Machine-learning estimates for possibly hypothetical materials (not first-principles results)

Compound & Theory & Remark & Estimated optical band gap Eg from the Tauc plot [eV] \\
\hline
a-S0.46Ge0.26Ag0.17In0.11 & ML-r2SCAN with HSE06's shift & a learned potential made the glass; this method failed a lab check & 0.9 \\